Estimates, from a fitted model

Each compound, then its ML-estimated high-frequency relative permittivity
Cs2 S3 Sn1 is 3.71
Mg1 Ni1 P2 S7 is 5.8
As1 H5 is 2.85
Ni0.72Fe0.28O is 5.3
Co7 O15 Te3 (Cmc2_1, No. 36) is 4.20
Li0.25Ag0.75IO3 is 3.92
Be1 Cu2 S4 Sn1 is 7.0
KGaP2S7 is 4.49
RbFeMo1.8Te0.2O8 is 3.62
Cl1 Li1 O3 is 2.49
B2 O4 Zn1 is 2.87
K0.96H0.04O3 is 2.44
AgNbGeO5 is 4.44
Ag0.85Na0.15Br is 4.21
NiCl is 5.0
Gd2 Mn1 O4 is 4.19
Mo2SO3 is 8.6
SbP is 23.7
O4 Pr1 Ta1 is 4.56
As0.12Sb1.88Se3 (Pnma, No. 62) is 15.6
B1 I6 Rb3 is 3.31
Mn0.44Co2.56O4 is 6.2
In3 Pt2 Rb7 Se10 is 4.71
Ga1 O3 Tb1 is 3.93